AgCo4Sc5 [P4/mmm, #123] by ML-r²SCAN -> bulk modulus K 95 GPa
In0.75Al0.25As0.5P0.5/Al0.1875Ga0.8125As0.8125Sb0.1875 heterojunction, (110) orientation, at the in-plane lattice constant of GaAs by ML-HSE06 + spin-orbit coupling (remark: this method failed a lab check) -> conduction band lineup (Al0.1875Ga0.8125As0.8125Sb0.1875 measured from In0.75Al0.25As0.5P0.5) 0.23 eV
H2CN2 [I-4] by ML-r²SCAN -> ε∞ 2.41
NaAg3O4 [Pm-3n] by ML-r²SCAN -> formation enthalpy -0.47 eV per atom
KAgMoO2Cl4 [P4/nmm], (001) surface, from the bulk band edges by ML-r²SCAN -> ionization potential 6.59 eV
FeSb2O4 [P42/mbc], (110) surface, from the bulk band edges by ML-HSE06 -> ionization potential 5.72 eV
ClN2Ra2 [C2/c, #15] by ML-r²SCAN (remark: without LO-TO splitting) -> highest-frequency Γ mode without LO–TO splitting 1245 cm⁻¹
Fm-3m LiH(100) on Fm-3m SrO(100) by ML-r²SCAN+rVV10 (remark: this method failed a lab check) -> ideal work of separation 0.53 J/m^2
K-doped Co at 550 K by ML-r²SCAN -> grain boundary segregation free energy -1.88 eV
Si0.15625Ge0.84375/GaAs heterojunction, (110) orientation, at the in-plane lattice constant of GaAs by ML-HSE06 + spin-orbit coupling (remark: this method failed a lab check) -> conduction band lineup (GaAs measured from Si0.15625Ge0.84375) 0.02 eV
AlCr2Mo3O18V3 [P-1, #2] by ML-r²SCAN+U and HSE06 -> ε∞ 6.08
O4Sb4Se3 [Amm2, #38] by ML-G0W0 with spin-orbit coupling -> predicted bandgap 1.24 eV
R3m MoS2(0001) on P-3m1 SnS2(0001) by ML-r²SCAN+rVV10 with HSE06 band edges -> valence band lineup (MoS2 measured from SnS2) 1.58 eV
Ac2C2La2O10Ti [P21/c, #14] by ML-HSE06, on the structure from r²SCAN+U -> ε∞ 3.91
Ir8Ni3Ta28W7 [Cm, #8] by ML-r²SCAN -> bulk modulus K 260 GPa
RuB [Pnma], neutral Ru vacancy, Ru-rich by ML-r²SCAN -> E_form 2.15 eV